Estimates for ideal, clean interfaces

With ML-r2SCAN+rVV10, we obtain for Fm-3m BaSe(100) on Pnma Ca2Ge(100) a work of separation per unit area of 0.89 J/m².
With ML-r2SCAN+rVV10, we obtain for tetragonal Zr₂Ni(101)/hexagonal SrAgP(101̄0) (remark: this method failed a lab check: work of separation) a work of separation per unit area of 1.91 J/m².
With ML-r2SCAN+rVV10, we obtain for tetragonal WSi₂(001)/tetragonal SnF₄(001) (remark: this method failed a lab check: work of separation) a work of separation per unit area of 1.45 J/m².
Calculations on cubic Cu(111)/tetragonal TiGa₃(001) with ML-r2SCAN+rVV10 yield a work of separation per unit area of 3.07 J/m².
With ML-r2SCAN+rVV10, we obtain for orthorhombic Ag₃Sn(100)/orthorhombic ScAlN₂(100) [wurtzite (11-20)] (remark: this method failed a lab check: work of separation) a work of separation per unit area of 1.34 J/m².
With ML-r2SCAN+rVV10, we obtain for the CoAl(110)/molybdenum disilicide-type MoSi₂(101) interface (remark: this method has passed no lab check, and failed one on pairs that react) an interface separation energy of 4.18 J/m².
Calculations on tetragonal MoSi₂(001)/cubic ScSe(100) with ML-r2SCAN+rVV10 yield a work of separation per unit area of 1.86 J/m².
Calculations on tetragonal ZrAl₃(101)/tetragonal AgAlSe₂(101) with ML-r2SCAN+rVV10 (remark: this method failed a lab check: work of separation) yield a work of separation per unit area of 1.59 J/m².
With ML-r2SCAN+rVV10, we obtain for hexagonal Mg(101̄0)/hexagonal Ti₂GaN(101̄1) a work of separation per unit area of 1.84 J/m².
Calculations on F-43m AgI(110) on C2/m HgCdO2(100) with ML-r2SCAN+rVV10 yield a work of separation per unit area of 0.55 J/m².
Calculations on I4/mmm WSi2(001) on Pm-3m LuPd(111) with ML-r2SCAN+rVV10 yield a work of separation per unit area of 3.06 J/m².
With ML-r2SCAN+rVV10, we obtain for tetragonal Sr₂Nb₅O₉(001)/monoclinic Ni₃Sn₄(001) a work of separation per unit area of 1.24 J/m².
With ML-r2SCAN+rVV10, we obtain for tetragonal Hf₃Te₂(001)/W(110) [Im3̄m] a work of separation per unit area of 1.45 J/m².
With ML-r2SCAN+rVV10, we obtain for P63/mmc Co(10-10) on Cmce Ga(111) a work of separation per unit area of 3.23 J/m².
With ML-r2SCAN+rVV10, we obtain for cubic Cu(110)/cubic NiAl(111) a work of separation per unit area of 3.89 J/m².
With ML-r2SCAN+rVV10, we obtain for hexagonal Y₅Si₃(101̄0)/orthorhombic YF₃(010) (remark: this method failed a lab check: work of separation) a work of separation per unit area of 1.16 J/m².